Approximate values from a learned model for known or invented materials.

When Co replacing Sc in hexagonal ScAl3C3 [No. 194] is calculated with ML-r²SCAN with HSE06 band edges (remark: further charges may be stable), the (+1/0) charge transition level above the VBM is 0.1 eV.
When Be vacancy in BeCO3 [P3121] is calculated with ML-HSE06 hybrid DFT (remark: further charges may be stable), the (+1/0) charge transition level above the VBM is 0.8 eV.
We ran ML-r²SCAN with HSE06 band edges on Zr replacing Y in monoclinic YSc3Se6 [No. 11] (remark: further charges may be stable) and found that its (+1/0) charge transition level above the VBM is 1.1 eV.
When F vacancy in KNaMg2H2F4 [Cmmm] is calculated with ML-HSE06 hybrid DFT (remark: further charges may be stable), the (+1/0) charge transition level above the VBM is 4.7 eV.
When Mo on Ta's site in Ta2Pt3Se8 [Pbam] is calculated with ML-HSE06 hybrid DFT (remark: further charges may be stable), the (+1/0) charge transition level above the VBM is 0.7 eV.
We ran ML-r²SCAN+rVV10 with HSE06 band edges on a native Nb interstitial in monoclinic Li8ScNb4V3S16 [No. 12] (remark: further charges may be stable) and found that its (+1/0) charge transition level above the VBM is 0.9 eV.
We ran ML-DD-RSH-CAM on Sn replacing In in orthorhombic ZnInAlO4 [No. 63] (remark: further charges may be stable) and found that its (+1/0) charge transition level above the VBM is 4.8 eV.
We ran ML-r²SCAN+rVV10 with HSE06 band edges on In replacing Sn in tetragonal ordered MgSn0.5Si0.5As2 [No. 82] (remark: further charges may be stable) and found that its (+1/0) charge transition level above the VBM is 0.1 eV.
When Sc replacing Cd in monoclinic Cu2CdGeTeSe3 [No. 8] is calculated with ML-HSE06 hybrid DFT (remark: further charges may be stable), the (+1/0) charge transition level above the VBM is 0.8 eV.
We ran ML-DD-RSH-CAM on Pt replacing As in orthorhombic As2O5 (remark: further charges may be stable) and found that its (+1/0) charge transition level above the VBM is 2.4 eV.
When Sr replacing Rb in orthorhombic Rb2Pd3Se4 [No. 70] is calculated with ML-HSE06 hybrid DFT (remark: further charges may be stable), the (+1/0) charge transition level above the VBM is 1.5 eV.
We ran ML-r²SCAN with HSE06 band edges on Mn replacing Li in rhombohedral ordered LiTa0.125Nb0.875O3 [No. 146] (remark: further charges may be stable) and found that its (+1/0) charge transition level above the VBM is 4.5 eV.
When Ga replacing Ge in orthorhombic ordered Sn0.5Ge0.5O2 [No. 65] is calculated with ML-r²SCAN with HSE06 band edges (remark: further charges may be stable), the (+1/0) charge transition level above the VBM is 0.2 eV.
We ran ML-r²SCAN+rVV10 with HSE06 band edges on a native Li interstitial in tetragonal LiTlCd2Te4 [No. 121] (remark: further charges may be stable) and found that its (+1/0) charge transition level above the VBM is 1.3 eV.
When interstitial H in PbUO4 [Pbcm] is calculated with ML-HSE06 hybrid DFT (remark: further charges may be stable), the (+1/0) charge transition level above the VBM is 1.6 eV.
When a native Be interstitial in monoclinic ordered BeTe0.8Se0.15S0.05 [No. 12] is calculated with ML-HSE06 hybrid DFT (remark: further charges may be stable), the (+1/0) charge transition level above the VBM is 1.8 eV.
We ran ML-r²SCAN with HSE06 band edges on Sb on Sn's site in Zn2SnSiAs4 [I-4] (remark: further charges may be stable) and found that its (+1/0) charge transition level above the VBM is 1.1 eV.
When Cu in an interstitial position in rhombohedral AgNO3 [No. 161] is calculated with ML-DD-RSH-CAM (remark: further charges may be stable), the (+1/0) charge transition level above the VBM is 4.2 eV.
We ran ML-HSE06 hybrid DFT on Br replacing S in monoclinic P2S7 [No. 14] (remark: further charges may be stable) and found that its (+1/0) charge transition level above the VBM is 1.7 eV.
We ran ML-r²SCAN with HSE06 band edges on Si replacing Al in tetragonal AlVO4 [No. 88] (remark: further charges may be stable) and found that its (+1/0) charge transition level above the VBM is 2.9 eV.
When Zr replacing Sc in orthorhombic In3ScO6 [No. 36] is calculated with ML-r²SCAN with HSE06 band edges (remark: further charges may be stable), the (+1/0) charge transition level above the VBM is 3.0 eV.
When I replacing Se in cubic BiRhSe [No. 198] is calculated with ML-DD-RSH-CAM (remark: further charges may be stable), the (+1/0) charge transition level above the VBM is 0.6 eV.
When H in an interstitial position in orthorhombic BaCuGaP2 [No. 66] is calculated with ML-HSE06 hybrid DFT (remark: further charges may be stable), the (+1/0) charge transition level above the VBM is 0.5 eV.
We ran ML-r²SCAN with HSE06 band edges on Li in an interstitial position in tetragonal Sc2SeO6 [No. 136] (remark: further charges may be stable) and found that its (+1/0) charge transition level above the VBM is 2.9 eV.